Machine-learning estimates, not calculations

ML-r2SCAN+rVV10 predicts that the trigonal Sc2C (0001)/tetragonal WSi2 (110) interface has a work of interfacial separation of 3.46 J/m².
ML-r2SCAN+rVV10 predicts that the bcc W (110)/rhombohedral KNdS2 (10-14) interface (remark: this method failed a lab check: work of separation) has a work of interfacial separation of 1.34 J/m².
ML-r2SCAN+rVV10 gives the cubic Sc3InN (100)/tetragonal FeF2 (001) interface (remark: this method failed a lab check: work of separation) a work of interfacial separation of 2.62 J/m².
ML-r2SCAN+rVV10 gives the cubic PbSe (100)/tetragonal Ba3TiS5 (001) interface a work of interfacial separation of 0.67 J/m².
ML-r2SCAN+rVV10 gives Fm-3m ScAs(100) on I-42m Ag2ZnSnS4(001) (remark: this method failed a lab check: work of separation) a work of interfacial separation of 1.05 J/m².
ML-r2SCAN+rVV10 predicts that the tetragonal Zr2Ni (101)/cubic Fe (110) interface has a work of interfacial separation of 3.88 J/m².
ML-r2SCAN+rVV10 predicts that P42/mnm MgSb2O6(001) on P213 OsSi(110) has a work of interfacial separation of 3.78 J/m².
ML-r2SCAN+rVV10 gives the tetragonal GeO2 (110)/antifluorite Na2Te (110) interface a work of interfacial separation of 0.76 J/m².
ML-r2SCAN+rVV10 predicts that the NiAs-type RhTe (10-11)/rhombohedral Sb (0001) interface has a work of interfacial separation of 1.23 J/m².
ML-r2SCAN+rVV10 gives the fcc Cu (100)/orthorhombic CoGe2 (111) interface a work of interfacial separation of 2.52 J/m².
ML-r2SCAN+rVV10 predicts that Fm-3m Th(100) on Pbcn BiVO4(010) (remark: this method failed a lab check: work of separation) has a work of interfacial separation of 2.93 J/m².
ML-r2SCAN+rVV10 predicts that the Y-terminated aluminium diboride-type YB2 (0001)–Cr (110) interface (remark: this method has passed no lab check, and failed one on pairs that react) has a work of separation (WoS) of 3.05 J/m².
ML-r2SCAN+rVV10 predicts that I4/mmm OsAl2(101) on C2/c ZrMo2O8(11-1) has a work of interfacial separation of 1.9 J/m².
ML-r2SCAN+rVV10 predicts that the fluorite-type NiSi2 (110)/cubic TiRu (100) interface has a work of interfacial separation of 4.25 J/m².
ML-r2SCAN+rVV10 gives the cubic SrS (100)/trirutile MgTa2O6 (100) interface a work of interfacial separation of 0.54 J/m².
ML-r2SCAN+rVV10 predicts that the monoclinic Ni3Sn4 (001)/cubic CsAu (110) interface (remark: this method failed a lab check: work of separation) has a work of interfacial separation of 0.9 J/m².
ML-r2SCAN+rVV10 predicts that the rock-salt InTe (111)/β-K2SO4 (100) interface (remark: this method failed a lab check: work of separation) has a work of interfacial separation of 0.2 J/m².
ML-r2SCAN+rVV10 predicts that the bcc Nb (100)/hexagonal TaSi2 (0001) interface has a work of interfacial separation of 4.39 J/m².
ML-r2SCAN+rVV10 predicts that Fm-3m LiBr(110) on R-3c NdAlO3(10-14) has a work of interfacial separation of 0.87 J/m².
ML-r2SCAN+rVV10 gives the orthorhombic NiGe (101)/monoclinic Sc2Si2O7 (110) interface (remark: this method failed a lab check: work of separation) a work of interfacial separation of 0.87 J/m².
ML-r2SCAN+rVV10 predicts that P-62m TaN(11-20) on Fd-3m YPt2(111) has a work of interfacial separation of 2.87 J/m².
ML-r2SCAN+rVV10 gives the hexagonal Co (0001)/cubic YPt3 (100) interface a work of interfacial separation of 3.92 J/m².
ML-r2SCAN+rVV10 gives the cubic PbSe (110)/cubic GeTe (110) interface a work of interfacial separation of 0.88 J/m².
ML-r2SCAN+rVV10 predicts that P42/mnm MgF2(100) on I-42d CuInTe2(110) has a work of interfacial separation of 0.34 J/m².
ML-r2SCAN+rVV10 predicts that the cubic Pd3Sn (111)/rhombohedral La4Ti3O12 (0001) interface (remark: this method failed a lab check: work of separation) has a work of interfacial separation of 1.01 J/m².
ML-r2SCAN+rVV10 predicts that the trigonal ZrTe2 (0001)/tetragonal Sn (101) interface has a work of interfacial separation of 0.5 J/m².
ML-r2SCAN+rVV10 predicts that the tetragonal WSi2 (101)/monoclinic Zn2V2O7 (111) interface (remark: this method failed a lab check: work of separation) has a work of interfacial separation of 1.84 J/m².
ML-r2SCAN+rVV10 gives the tetragonal InGaSb2 (001) [zincblende (100)]/δ-ZnCl2 (010) interface a work of interfacial separation of 0.74 J/m².
ML-r2SCAN+rVV10 predicts that the cubic ZrIr3 (100)/orthorhombic BaB2Se6 (001) interface (remark: this method failed a lab check: work of separation) has a work of interfacial separation of 2.48 J/m².
ML-r2SCAN+rVV10 gives the bcc K (111)/AlB2-type ThNi2 (10-10) interface a work of interfacial separation of 1.27 J/m².
ML-r2SCAN+rVV10 predicts that the cubic LaH2 (111)/orthorhombic YSi (010) interface has a work of interfacial separation of 1.16 J/m².
ML-r2SCAN+rVV10 gives the L12 VIr3 (100)/fcc Ni (111) interface a work of interfacial separation of 5.54 J/m².